These calculated values have been blurred a little, so none is exact

Task: estimate the approximate r²SCAN result for Ti interstitial migration in monoclinic HfO2 (q=+2) (remark: If the spin changes on the way, to 2 unpaired electrons, the barrier in r2SCAN could be as low as 2.66 eV; If the spin changes on the way, to 2 unpaired electrons, the barrier in HSE06 could be as low as 2.61 eV).
Answer: barrier to migration in the [1 0 1] direction 2.33 eV